MnTi3N4 (manganese titanium nitride) (space group P4/mmm, tetragonal), one manganese and one titanium atom with their lattice sites swapped, charge: 0
functional: ML-DFT-r2SCAN
formation energy of a close antisite pair: 0.05 eV